Note: every value here is a machine-learned estimate of the named method's result; none was calculated or measured. Some random noise has been added.

Checked the estimated r²SCAN segregation energy (dopant energy at the best interface site minus that inside the semiconductor) for a single titanium interstitial at the interface between Ta$_3$Au and Si(110) (remark: an idealized interface) and got about -3.40 eV.
With estimated HSE, the E_bind (positive means attraction) for neutral defects for a vacancy of Sn next to interstitial Pt in alpha-SnO (P4/nmm) is 0.6 eV.
Note on Ca on Si's site next to interstitial vanadium in zinc-blende SiGe (F-43m, an ordered alloy): pair binding energy (> 0 is attractive) for neutral defects with estimated HSE is about 2.1 eV.
Estimated HSE | the Cr_{Si}–Cu_{Si} pair in zinc blende SiGe (atomically ordered alloy) | binding energy (positive if they attract) (between neutral defects) | -0.1 eV
Next is Ag(111)/Mo-terminated A15-structured Mo$_3$Si(001) with sulfur at a dose of 4.2e14 cm^-2 between film and substrate (remark: not checked against measurements), where estimated r²SCAN puts the relaxed interfacial work of separation at 0.9 J/m².
The estimated HSE prediction for the binding energy (neutral defects, energy released on pairing) of an interstitial vanadium atom paired with a substitutional Zn impurity at the In site in bixbyite In2O3 (Ia-3) is 4.3 eV.
At the estimated r2SCAN+rVV10 level, the work of separation after relaxation for a film of Al(001) on rhenium diboride-structured ReB$_2$(10-10) with zirconium at 10.8 atoms per nm² at the interface (remark: this method has passed no lab check, and failed one on pairs that react) is 3.7 J/m².
